| Compound | Space group | Functional | Remark | Result |
|---|---|---|---|---|
| Sr8Zn2Co | C2/m | ML-r2SCAN | - | ρ_calc 3.22 g/cc |
| MgTl6ZnGaSn6Pd | P-6m2, hexagonal | ML-r2SCAN | - | v_t 0.969 km s⁻¹ |
| Mg-Zr-Zn-O glass (cation ratio Mg:Zr:Zn = 74:18:8) | - | ML-r2SCAN with HSE06's shift | a learned potential made the glass; this method failed a lab check | refractive index at a wavelength of 633 nm 1.839 |
| AuZn2SbS4 | I-42m, tetragonal | ML-r2SCAN + SOC | - | linear spin-splitting coefficient of the conduction band 0.2920 eV Å |
| (10-10) V2C surface | P-3m1, trigonal | ML-r2SCAN | - | isotropic surface stress f (tensile positive) 1.29 N/m |
| GdGaOs4S2N2 | Cmcm, orthorhombic | ML-r2SCAN | - | volume scaling exponent of the magnetic moment 0.07 |
| LaPt3Pb | I4mm, tetragonal | ML-r2SCAN | - | R at λ = 550 nm 53.9 % |
| Zr2IrAu | Amm2 | ML-r2SCAN | - | α_s (opaque sample) 42.5 % |